Machine-learning estimates, not calculations

4H-silicon carbide [P63mc, hexagonal], complex of a Mn-for-C substitution and a F-for-C substitution by surrogate HSE06 -> E_b for (F_C-Mn_C)• formed from F_C• + Mn_C× (> 0 is attractive) 1.37 eV
CuAu-I ordered In0.5Ga0.5As [P-4m2, tetragonal], complex of the H interstitial and a C-for-Ga substitution, alloy in an ordered configuration by ML-predicted HSE06 (remark: shallow levels aren't counted) -> (+/0) CTL above the VBM 0.41 eV
m-zirconia, complex of an O-site vacancy and a Na-for-Zr substitution by ML-predicted HSE06 -> E_b for neutral pair from neutral constituents (> 0 is attractive) 7.31 eV
sapphire (alumina), complex of a Lu-for-Al substitution and a C-for-O substitution by surrogate HSE06 (remark: shallow levels aren't counted) -> (4+/3+) CTL below the CBM 6.4 eV
gallium nitride (GaN), complex of a Re-for-Ga substitution and an Ag-for-Ga substitution by surrogate HSE06 -> E_b for (Ag_Ga-Re_Ga)•• formed from Ag_Ga× + Re_Ga•• (> 0 is attractive) 1.33 eV
monoclinic gallium oxide, complex of an O self-interstitial and a Ga-site vacancy by ML-HSE06 -> E_b for (V_Ga-O_i)•• formed from V_Ga• + O_i• (> 0 is attractive) 1.82 eV
m-hafnium oxide, complex of a Sc-for-Hf substitution and a P-for-O substitution by ML-HSE06 -> E_b for neutral pair from neutral constituents (> 0 is attractive) 2.63 eV
zincblende Si0.5Ge0.5, complex of the Cu interstitial and an In-for-Si substitution, alloy in an ordered configuration by estimated HSE06 -> E_b for neutral pair from neutral constituents (> 0 is attractive) 1.54 eV
silicon (Si), complex of the Ni interstitial and the vacancy by estimated HSE06 (remark: shallow levels aren't counted) -> (0/−) CTL above the VBM 0.57 eV
Si2N2O [Cmc21], C on O's site next to Ge on Si's site by surrogate HSE06 -> E_b for E_F at midgap (> 0 is attractive) 0.48 eV
gallium arsenide (GaAs), complex of an Y-for-Ga substitution and a P-for-As substitution by ML-estimated HSE06 -> E_b for neutral pair from neutral constituents (> 0 is attractive) 0.15 eV
anatase titanium dioxide, complex of a Mn-for-Ti substitution and a B-for-Ti substitution by ML-predicted HSE06 (remark: shallow levels aren't counted) -> (+/0) CTL above the VBM 1.05 eV
hexagonal La2O3 [P-3m1], Se on O's site next to interstitial Cl by estimated HSE06 -> E_b for (Se_O-Cl_i)• formed from Se_O× + Cl_i• (> 0 is attractive) 0.6 eV
α-quartz silica [P3221, trigonal], complex of the Cu interstitial and a Zn-for-Si substitution by estimated HSE06 (remark: shallow levels aren't counted) -> (0/−) CTL below the CBM 5.26 eV
cubic diamond (carbon), complex of O on a lattice site and Ag on a lattice site by ML-estimated HSE06 -> E_b for E_F at midgap (> 0 is attractive) 5.82 eV
ordered Hf0.5Zr0.5O2 [Pc, monoclinic], complex of a Zr self-interstitial and a Sr-for-Hf substitution, alloy in an ordered configuration by ML-estimated HSE06 -> E_b for (Sr_Hf-Zr_i)× formed from Sr_Hf′′ + Zr_i•• (> 0 is attractive) 1.11 eV